Hint: Cs3La2Br9 has an ML-estimated highest Γ-point phonon frequency of 164 cm-1.

Hint: Er6Br7 has an ML-estimated highest Γ-point phonon frequency of 216 cm-1.